Crystal; Space group; Functional; Predicted energy gap [eV]
La2Te3; Fddd, #70; ML-DFT-HSE06; 1.55
CaCo2O4; Pnma; ML-DFT-HSE06; 3.58